However they are worded, all statements below give machine-learned estimates of the named method's results, not calculations or measurements. Some random noise has been added.

This section concerns a single As atom replacing Si at the boundary between Si(001) and a film of amorphous Ga0.7La0.3O1.5 (remark: an idealized interface; a learned potential made the glass), whose segregation energy per dopant atom in ML-estimated r2SCAN is about -0.6 eV.
With the ML-estimated r2SCAN functional, the energy of segregation (dopant at the optimal interface site minus dopant in the semiconductor) for a single vanadium interstitial at an interface site in the Na/Ge(110) stack (remark: an idealized interface) works out to -2.4 eV.
Here the segregation energy (negative when the best interface site is more stable than a site inside the semiconductor) for substitutional S located at the SiGe(001)/Y3Si5 (AlB2 type with ordered vacancies) boundary (remark: an idealized interface) is given by ML-estimated r2SCAN as -2.8 eV.
The best-site segregation energy obtained with ML-estimated r2SCAN for interstitial Cr at the plane of contact between Ru and Si(110) (remark: an idealized interface) is -2.6 eV.
What does ML-estimated r2SCAN give for the interface segregation energy of the Al interstitial at the plane of contact between PtGe2 (CaCl2 type) and Si(001) (remark: an idealized interface)? about -3.6 eV.
Turning to one Mg atom in place of a host Si atom located at the Si(001)/PtGe boundary (remark: an idealized interface), the ML-estimated r2SCAN best-site segregation energy amounts to about -2.0 eV.
Note that the ML-estimated r2SCAN segregation energy (negative when the best interface site is more stable than a site inside the semiconductor) for the Sc_i defect at the buried interface of HfGe-covered Si(111) (remark: an idealized interface) is -1.6 eV.
Density functional theory with ML-estimated r2SCAN puts the solute segregation energy (energy with the dopant at its preferred interface site less that with it in the semiconductor) for interstitial Li at the La/Si(001) interface (remark: an idealized interface) at -0.2 eV.
[ML-estimated r2SCAN] The segregation energy per atom (most stable interface position minus a position inside the semiconductor) for Ga substituting for Si at the Si(001) face beneath a layer of Pt2Ge (Fe2P type) (remark: an idealized interface) is -1.0 eV.
In the case of one Al atom in place of a host Si atom at the interface of Ru2Si (Co2Si type) on SiGe(001) (remark: an idealized interface), the best-site segregation energy from ML-estimated r2SCAN is -1.06 eV.
The ML-estimated r2SCAN segregation energy (energy change on moving the dopant from inside the semiconductor to its most stable interface site) for an extra Ag atom between lattice sites at the Si(110) face beneath a layer of RuO2 (rutile type) (remark: an idealized interface) is -1.0 eV.
For a system consisting of a substitutional Ga atom at the plane of contact between HfN and Si(110) (remark: an idealized interface), the ML-estimated r2SCAN interfacial segregation energy is -0.57 eV.
Q: What is the ML-estimated r2SCAN dopant segregation energy for the Ir (fcc)/Si(111) interface with Ge on the Si sublattice (remark: an idealized interface)? A: 0.14 eV.
In this work, the segregation energy (minimum dopant energy over interface sites minus its energy within the semiconductor) for substitutional P on the Si site at the interface between ZrSi2 and Si(110) (remark: an idealized interface) at the ML-estimated r2SCAN level is about -0.9 eV.
ML-estimated r2SCAN | one Ni atom in an interstitial position at the plane of contact between ZrW2 and Si(110) (remark: an idealized interface) | segregation energy (minimum dopant energy over interface sites minus its energy within the semiconductor) | -2.1 eV
The ML-estimated r2SCAN prediction for the interfacial segregation energy of the W interstitial at the buried interface of Nb3Ge (A15)-covered SiGe(110) (remark: an idealized interface) is -2.3 eV.
Next is the Sb (arsenic type)/Ge(110) interface with Co at an interstitial site (remark: an idealized interface), where ML-estimated r2SCAN puts the energy of segregation (dopant at the optimal interface site minus dopant in the semiconductor) at -1.3 eV.
ML-estimated r2SCAN puts the interfacial segregation energy for the Ga-on-Si substitution where ScPt meets Si(111) (remark: an idealized interface) at -0.39 eV.
